HfCo2B4 in R32, (11-20) surface / ML-r2SCAN meta-GGA / adsorption energy of O by r2SCAN: -1.79 eV
La₂Ru₂Al₂C in C2/m, (110)-oriented surface / ML-RPBE / adsorption energy of S by RPBE: -2.61 eV
MnLiAl₂ in P4/mmm, (001)-oriented surface / ML-RPBE / adsorption energy of H by RPBE: -0.26 eV
ZrCo₂Ge₂ in I4/mmm, (110)-oriented surface / ML-RPBE / adsorption energy of H by RPBE: -0.24 eV
Sc₅As₄Se in R3m, (112̄6)-oriented surface / ML-RPBE / adsorption energy of N by RPBE: 0.52 eV
MgS in Fm3̄m, (111)-oriented surface / ML-RPBE / adsorption energy of CO by RPBE: -0.31 eV
Ba₃AgRh₃ in C2/m, (201̄)-oriented surface / an ML model of the study of adsorption in HSE06 (starting from r2SCAN+rVV10's structures) / adsorption energy of HCOO by HSE06: -2.96 eV
MnAlCrIn₂W₅ in Amm2, (140)-oriented surface / ML-RPBE / adsorption energy of H by RPBE: -0.68 eV
VSi2 in P6222, (11-21) surface / ML-RPBE / adsorption energy of N by RPBE: -0.87 eV
BiSb₄As₃ in Cmmm, (131)-oriented surface / an ML model of the study of adsorption in HSE06 (starting from r2SCAN's structures) / adsorption energy of N by HSE06: 1.62 eV
Gd2ZrO5 in Cmcm, (130) surface / an ML model of the study of adsorption in HSE06+D4 (starting from r2SCAN's structures) / adsorption energy of OH by HSE06+D4: 1.19 eV
MgIrSi₂ in Immm, (103)-oriented surface / ML-RPBE / adsorption energy of O by RPBE: -1.39 eV
Ba2YGaS5 in P-1, (10-1) surface / an ML model of the study of adsorption in HSE06+D4 (starting from r2SCAN+rVV10's structures) / adsorption energy of CO by HSE06+D4: -0.42 eV
Tl₂In in Cmmm, (201)-oriented surface / ML-RPBE / adsorption energy of OH by RPBE: 0.33 eV
La₅Pd₂Ga in I4/mcm, (101)-oriented surface / ML-RPBE / adsorption energy of S by RPBE: -3.48 eV
S₂CoB₂ in Immm, (011)-oriented surface / ML-r2SCAN meta-GGA / adsorption energy of H by r2SCAN: -0.04 eV